Predictions of a model fitted to DFT for real and hypothetical materials (not simulated directly).

At the ML-r2SCAN+rVV10 level, Fd-3m ZrW2(100) on P63mc MoN(10-10) (remark: this method failed a lab check) shows a work of separation of 4.80 J/m².

According to ML-r2SCAN+rVV10, hexagonal BeO(10$\bar{1}$0) on top of hexagonal WC(11$\bar{2}$0), lattice match 4 (remark: this method failed a lab check) has a work of separation of 1.62 J/m².

At the ML-r2SCAN+rVV10 level, the (001) face of tetragonal SnCdCu$_{2}$Se$_{4}$ [No. 121] shows a surface energy of 0.41 J/m2.

According to ML-r²SCAN, tetragonal Co$_{9}$FeZr$_{2}$ [No. 123] has a plasma frequency of 3.45 eV.

According to ML-r2SCAN+rVV10, a-Ge$_{0.07}$Sb$_{0.18}$Te$_{0.75}$ (remark: a learned potential made the glass) has a formation energy of 0.05 eV/atom.

According to ML-r2SCAN+U and HSE06, monoclinic Ti$_{3}$Na$_{2}$Cl$_{8}$ [No. 12] has a static dielectric constant of 5.18.

According to ML-r²SCAN, the (131) surface of Lu7AgBi14Sb2O40 [Cmc21] has a surface energy of 0.79 J/m2.

At the ML-r²SCAN level, the (Sr_Mn + Mn_Sr) defect complex in monoclinic SrMnTiP$_{3}$O$_{12}$ [No. 9] (charge: 0) shows an energy to exchange two nearby atoms of 3.37 eV.

At the ML-r²SCAN level, Ni in dilute solid solution in cubic Si [No. 229] shows a heat of solution from its element of -0.23 eV.

According to ML-r²SCAN, orthorhombic CoCuSiS$_{4}$ [No. 74] has a hole mass of 1.14 m_e.

At the ML-r2SCAN+rVV10 level, the (102) face of orthorhombic ZnSr$_{2}$As [No. 38] shows a work function of 2.74 eV.

At the ML-r²SCAN level, hexagonal ordered Ta$_{2}$Ge$_{0.5}$Si$_{0.5}$B [No. 187] shows a plasma frequency of 4.04 eV.

According to ML-r²SCAN, monoclinic Li$_{3}$HfF$_{7}$ [No. 8] has a hole mass of 11.3 m_e.

According to ML-r2SCAN+rVV10 with HSE06 band edges, Fm-3m PbTe(100) on I-42d CuGaSe2(101) has a valence offset (film less substrate) of 0.20 eV.

According to ML-r²SCAN, amorphous Sn59Pd41 (remark: a learned potential made the glass) has a formation energy of -0.20 eV/atom.

According to ML-r²SCAN, the (310) face of triclinic Ca$_{6}$LuSi$_{2}$BiO$_{4}$ [No. 2] has a surface energy of 0.80 J/m2.